# ML estimates for real and hypothetical materials

monoclinic Ca5YSe6(112) surface (C2/m, no. 12) / ML-r²SCAN+rVV10 / surface energy σ: 0.67 J/m2
orthorhombic KAl3Ga11RuO24(110) surface (Pnma, no. 62) / ML-r2SCAN / surface energy σ: 1.21 J/m2
monoclinic C3H4N6O2(111) surface (P21/c, no. 14) / ML-r2SCAN / surface energy σ: 0.14 J/m2
monoclinic Ba3MgIn3Ga7Ge3(131) surface (C2/m, no. 12) / ML-r2SCAN / surface energy σ: 0.57 J/m2
monoclinic Ra6YTh2Pt6Au12(100) surface (P21, no. 4) / ML-r2SCAN / surface energy σ: 0.59 J/m2
Mn3VNi21As7 (I4/mmm), (211) surface / ML-r²SCAN+rVV10 / surface energy σ: 1.80 J/m2
RbMg2BiTe (Pnma), (210) surface / ML-r²SCAN+rVV10 / surface energy σ: 0.40 J/m2
orthorhombic LaHg(013) surface (Pmma, no. 51) / ML-r2SCAN / surface energy σ: 0.79 J/m2
orthorhombic Sc6MnNi(010) surface (Imm2, no. 44) / ML-r2SCAN / surface energy σ: 1.28 J/m2
Ca6Ag5Au (Cmmm), (010) surface / ML-r2SCAN / surface energy σ: 0.64 J/m2
orthorhombic DyRuBeB(201) surface (P212121, no. 19) / ML-r2SCAN / surface energy σ: 1.91 J/m2
rhombohedral Y4RuPd2(10-14) surface (R-3m, no. 166) / ML-PBEsol / surface energy σ: 1.19 J/m2
cubic silver chloride (AgCl) (F-43m, no. 216), (211) slab / ML-r²SCAN+rVV10 / surface energy σ: 0.29 J/m2
monoclinic Y3Pt4Zn7(112) surface (C2/m, no. 12) / ML-r²SCAN+rVV10 / surface energy σ: 1.43 J/m2
tetragonal PdTiO4(310) surface (I41md, no. 109) / ML-r2SCAN / surface energy σ: 1.33 J/m2
KLiSb2Se4 (P2/c), (121) surface / ML-r²SCAN+rVV10 / surface energy σ: 0.30 J/m2